Task: estimate the ML-r2SCAN+rVV10 result for Co2Si (100) on a Ge (100) substrate (remark: this method failed a lab check).
Answer: interface separation energy 3.68 J m⁻²

Task: estimate the ML-r2SCAN result for the Ca3MnRu2O9(01-11) surface in P-3m1.
Answer: surface energy σ 1.28 J m⁻²